Estimates, from a fitted model

Table. ML-estimated volume per atom [Å³/atom].
K6Ge0.8Sn1.2Se7 = 33
IrC3O3 = 16.4
Cs2ReCl5 (No. 62) = 32
Dy4IrH = 23
YFe0.15Mn0.85O3 = 12.0
HfCaTl2Se4 = 27
YbZn8Co4 = 14.3
MgOGe2 = 17.0
KPrCdSe3 = 30
K2InP2 = 30
YbCoC = 14.0
In12CuP4ClO12 = 16.7
Cs2TeS3O12 = 16.6
Tl6H2F2PO (No. 2) = 21
Ge6PH4WO5 = 14.7
BiF = 21